monoclinic Mg6Hg3B2S12 [Cc] was studied in ML-r²SCAN+rVV10, where its hole mass equals 2.4 m_e.
orthorhombic YSiCN [P212121] was studied in an ML model of a calculation of effective masses (r²SCAN on HSE06's structure, without spin-orbit coupling), where its mean hole mass equals 1.0 mₑ.
Within ML-r2SCAN, hexagonal ordered MgSe0.8125S0.1875 [P63/mmc] is found to have a hole mass of 1.2 m_e.
trigonal Li3InC12O12F18 [P-3] was studied in ML-r2SCAN, where its hole mass equals 22 m_e.